Estimated by a model fitted to DFT

Hafnium in place of one oxygen atom paired with a N_i interstitial in monoclinic HfO2 was studied in surrogate HSE06, where its binding energy (positive if they attract) (between neutral defects) equals 4.59 eV.
A complex of the N_C substitutional defect and a single F atom replacing Si at nearest-neighbour separation in 4H-SiC was studied in ML-HSE06 (remark: shallow levels aren't counted), where its CBM-referenced depth of ε(+1/0) equals 1.71 eV.